| formula | space group | case | theory | remark | result |
|---|---|---|---|---|---|
| rhombohedral Rb2Mg11S12 | R-3m | - | ML-r2SCAN | - | estimated band gap Eg 3.2 eV |
| RbK3Ta4O12 | Im-3m | - | ML-DD-RSH-CAM with spin-orbit coupling | - | estimated band gap Eg 4.5 eV |
| monoclinic La4Fe2B4S7O7 | P21/c | - | ML-r2SCAN+U | - | me* 21 mₑ |
| monoclinic LaY15O24 | C2 | neutral oxygen vacancy (V_O), O-rich conditions | ML-r2SCAN+U | - | energy of formation 6.9 eV |
| Al2AsP | P-4m2 | (001) surface | ML-r2SCAN+rVV10 | - | specific surface energy 1.4 J m⁻² |
| tin selenide monolayer supported on thallium(0001) | - | - | ML-r2SCAN+rVV10 | - | unrelaxed separation energy per unit area 0.5 J m⁻² |
| triclinic Li5Ge2BO8 | P1 | - | ML-r2SCAN | - | formation energy per atom -2.2 eV atom⁻¹ |
| P42/mnm IrO2(100) on Pm-3m KZnF3(110), fit 2 | - | - | ML-r2SCAN+rVV10 with HSE06 band edges | this method failed a lab check | φBn 2.7 eV |
| amorphous Zr0.59Si0.24Hf0.17O2 | - | - | ML-r2SCAN with HSE06's shift | a learned potential made the glass; this method failed a lab check | estimated optical band gap Eg from the Tauc plot 5.3 eV |
| hexagonal MoTe2 | P-6m2 | manganese atom occupying a tellurium lattice site (Mn_Te) | ML-r2SCAN+rVV10 with HSE06 band edges | further charges may be stable | (0/-1) charge transition level above the VBM 0.7 eV |
| cubic Tl4Zr3Te8 | P4132 | temperature: 300 | ML-r2SCAN+rVV10 | - | isotope-pure κph at T = 300 K, averaged over directions (BTE, r2SCAN) 0.4 W/mK |
| amorphous Zn44Sn44Ga12 oxide | - | - | ML-r2SCAN+rVV10 | a learned potential made the glass | ρ 6.1 g/cm3 |
| amorphous Ta0.46Si0.38Al0.16OxNy (N/(N+O) = 0.16) | - | - | ML-r2SCAN | a learned potential made the glass | E_form -2.6 eV atom⁻¹ |
| tetragonal V2O5 | P4/n | - | ML-r2SCAN+U | - | ε_inf 5.5 |
| Ba2Sr3Ga6Co4O20 | Ama2 | - | ML-r2SCAN | - | low-frequency dielectric constant 13 |
| stack with a mixed oxide of boron (75%) and beryllium (25%) between amorphous SiO2 and amorphous HfO2 | - | - | ML-r2SCAN | a learned potential made the glass; this method failed a lab check; the HfO2 is largely crystalline | shift in threshold voltage -0.05 V |
| monoclinic Sc4MnS7 | C2/m | (31-1) slab, from the bulk band edges | ML-r2SCAN | - | ionization energy 5.2 eV |
| CrMoP4O12 | P-1 | - | ML-r2SCAN | - | bulk modulus 54 GPa |
| In0.3125Al0.125Ga0.5625As/In0.3125Al0.6875As on AlAs(001) | - | - | ML-HSE06+SOC | this method failed a lab check | CBM of In0.3125Al0.6875As relative to In0.3125Al0.125Ga0.5625As 0.4 eV |
| Ca3RuInAl2Sn2 | P3m1 | - | ML-r2SCAN | - | formation energy per atom -0.5 eV atom⁻¹ |
| tetragonal Sr2YSe3 | I4/mmm | - | ML-r2SCAN+rVV10 | - | modulus of rigidity (G) 37 GPa |
| Sc16SnGe15O56 | R-3m | - | ML-r2SCAN | - | valence-band hole effective mass 2.8 mₑ |
| monoclinic Li3MoBr6 | P21/c | - | ML-r2SCAN+U+rVV10 | - | me* 3 mₑ |
| thallium(0001) on top of hafnium monosilicide (210) | - | - | ML-r2SCAN+rVV10 | this method failed a lab check | interfacial work of separation 1.3 J m⁻² |
| amorphous ZrO2-Al2O3-Nb2O5 (21.3 mol% Al2O3 and 7.7 mol% Nb2O5, balance ZrO2) | - | - | ML-r2SCAN+rVV10 | a learned potential made the glass | E_form -3.4 eV atom⁻¹ |
| amorphous Zn76Sn16Ga8 oxide | - | - | ML-r2SCAN+rVV10 | a learned potential made the glass | E_form -1.6 eV atom⁻¹ |
| tetragonal HfTi2NbZn9Ga6 | P-4m2 | - | ML-r2SCAN | - | modulus of rigidity (G) 64 GPa |
| GaPSb (Sb content 37.5%)/ZnCdSe (Zn content 81.25%) interface on a (001) Zn0.0625Cd0.9375S substrate | - | - | ML-HSE06+SOC | this method failed a lab check | VBM of GaP0.625Sb0.375 relative to Zn0.8125Cd0.1875Se 1.1 eV |
| ZnBe2Se3 | Fdd2 | - | ML-r2SCAN | - | estimated band gap Eg 3.2 eV |
| double perovskite La2CuIrO6 | P21/c | - | ML-r2SCAN, quasi-harmonic to first order | - | mean linear thermal expansion coefficient at 300 K from r2SCAN 9 ×10⁻⁶ K⁻¹ |
| beryllium/amorphous silica stack | - | - | ML-r2SCAN | a learned potential made the glass | unrelaxed interfacial separation energy per unit area 1.8 J m⁻² |
| orthorhombic Ti3MoN6 | Cmc21 | - | ML-G0W0 with spin-orbit coupling | - | estimated band gap Eg 1.6 eV |